{"compound": "AlGa2Pt", "space_group": "Cmcm", "method": "ML-r2SCAN meta-GGA", "interband ε2 (1 eV)": 29}